crystal  space group  system  method  remark  result
zinc titanium nitride (ZnTiN2)  Pmmn  (001) surface, from the bulk band edges  ML-HSE06  -  ionization energy 5.1 eV
SrGe0.25Hf0.75O3/PbTiO3 heterostructure (substrate: SrTiO3(001))  -  -  an ML model of a dielectric-dependent hybrid + SOC  this method failed a lab check  conduction band step from SrHf0.75Ge0.25O3 to PbTiO3 -2.7 eV
Al3AgAsPSe2  P-4m2  T/K = 300  ML-r2SCAN+rVV10  -  lattice thermal conductivity κ_pure of isotopically pure material 3.0 W/(m K)
barium iron molybdenum fluoride (Ba2FeMoF6)  P21/c  Fe/Mo site exchange, charge: 0  ML-r2SCAN+U  -  energy required to interchange two atoms on nearby lattice sites 1.0 eV
BaHfS3  Pnma  interstitial F  an ML model of the study of a defect (r2SCAN, against HSE06's band edges)  further charges may be stable  mid-gap defect formation energy in the most favourable chemical-potential limit 1.5 eV
amorphous Si69Hf31 oxide  -  -  ML-r2SCAN+rVV10  a learned potential made the glass  energy of formation -3.2 eV atom⁻¹
Ba(110)/MgF2(110) (rutile type) interface  -  -  ML-r2SCAN+rVV10  this method failed a lab check  work of separation 0.7 J/m^2
palladium telluride (Pd5Te3)  C2  -  ML-r2SCAN, from the Fermi surface  -  mean intraband plasma frequency 3.2 eV
amorphous Ba61Si34Hf5 oxide  -  -  ML-r2SCAN+rVV10  a learned potential made the glass  modulus of elasticity 50 GPa
cesium rhodium iodide (Cs3Rh2I9)  R3m  -  ML-vdW-DF-cx  -  heat of formation -0.8 eV atom⁻¹
PdGe contact on 4H-SiC(000-1)  -  -  ML-r2SCAN  -  interfacial energy per unit area (γ_int) 1.6 J/m^2
Ge0.59375Si0.40625/Ga0.8125Al0.1875Sb heterostructure (substrate: InAs(001))  -  -  ML-HSE06 + SOC  this method failed a lab check  valence band step from Al0.1875Ga0.8125Sb to Si0.40625Ge0.59375 0.1 eV